crystal	symmetry	case	method	remark	result
SrSi2(001) surface	I4_1/amd, #141	-	ML-r²SCAN	-	work function 3.78 eV
SnRaO3	R-3m, #166	Pd in an interstitial position (Pd_{i})	an ML model of the study of a defect (r2SCAN, against HSE06's band edges, with one trapped carrier's self-interaction removed)	further charges may be stable	defect's formation energy in mid-gap, under the growth that favours it 2.84 eV
Bi2Pb2Ba	R-3m, #166	-	ML-r²SCAN	-	formation energy -0.51 eV per atom
antifluorite-structured Li2O(110) with a Pb(001) overlayer	-	-	ML-r2SCAN+rVV10 with HSE06 band edges	-	electron barrier 3.84 eV